{"compound": "cubic TiN(100) on trigonal BaMg2Sb2(0001), coincidence cell 2", "method": "ML-r2SCAN+rVV10 with HSE06 band edges", "remark": "this method failed a lab check", "n-type barrier height [eV]": 0.3}
{"compound": "tetragonal ZrS(001) on monoclinic Ba2Bi2O5(011)", "method": "ML-r2SCAN+rVV10 with HSE06 band edges", "remark": "this method failed a lab check", "n-type barrier height [eV]": 0.3}
{"compound": "cubic ZrMo2(100) on cubic PbSe(100)", "method": "ML-r2SCAN+rVV10 with HSE06 band edges", "remark": "this method failed a lab check", "n-type barrier height [eV]": 0.0}
{"compound": "P-6m2 TaN(11-20) on P2/c Lu2WO6(001)", "method": "ML-r2SCAN+rVV10 with HSE06 band edges", "remark": "this method failed a lab check", "n-type barrier height [eV]": 0.7}
{"compound": "trigonal Ag2F(10-10) on triclinic HfZrO4(101) [baddeleyite (-101)]", "method": "ML-r2SCAN+rVV10 with HSE06 band edges", "remark": "this method failed a lab check", "n-type barrier height [eV]": 2.9}
{"compound": "β′-NbRu(101) on SiO2(110) (I-42d)", "method": "ML-r2SCAN+rVV10 with HSE06 band edges", "remark": "this method failed a lab check", "n-type barrier height [eV]": 2.9}
{"compound": "L21 Co2FeAl(100) on orthorhombic BaPdS2(110)", "method": "ML-r2SCAN+rVV10 with HSE06 band edges", "remark": "this method failed a lab check", "n-type barrier height [eV]": 0.0}
{"compound": "cubic TiN(100) on cubic Ge(111)", "method": "ML-r2SCAN+rVV10 with HSE06 band edges", "remark": "this method failed a lab check", "n-type barrier height [eV]": 0.9}
{"compound": "P63/mmc Ta2AlC(0001) on I4/mmm PbF4(001)", "method": "ML-r2SCAN+rVV10 with HSE06 band edges", "remark": "this method failed a lab check", "n-type barrier height [eV]": 0.0}
{"compound": "orthorhombic CrB(010) on rock-salt LiF(100)", "method": "ML-r2SCAN+rVV10 with HSE06 band edges", "remark": "this method failed a lab check", "n-type barrier height [eV]": 4.8}
{"compound": "orthorhombic YGe3(010) on cubic BeS(100)", "method": "ML-r2SCAN+rVV10 with HSE06 band edges", "remark": "this method failed a lab check", "n-type barrier height [eV]": 1.1}
{"compound": "Pm-3n Nb3Ge(110) on P-1 CaGe2O5(10-1)", "method": "ML-r2SCAN+rVV10 with HSE06 band edges", "remark": "this method failed a lab check", "n-type barrier height [eV]": 1.0}
{"compound": "rhombohedral B13C2(01-12) on tetragonal BaTe2(101)", "method": "ML-r2SCAN+rVV10 with HSE06 band edges", "remark": "this method failed a lab check", "n-type barrier height [eV]": 1.0}
{"compound": "D03 Fe3Si(100) on rhombohedral LaAlO3(0001)", "method": "ML-r2SCAN+rVV10 with HSE06 band edges", "remark": "this method failed a lab check", "n-type barrier height [eV]": 1.1}
{"compound": "hexagonal MnSb(10-10) on tetragonal MgSiAs2(101)", "method": "ML-r2SCAN+rVV10 with HSE06 band edges", "remark": "this method failed a lab check", "n-type barrier height [eV]": 0.9}
{"compound": "hexagonal C(0001) on β-PbF2(111)", "method": "ML-r2SCAN+rVV10 with HSE06 band edges", "remark": "this method failed a lab check", "n-type barrier height [eV]": 2.4}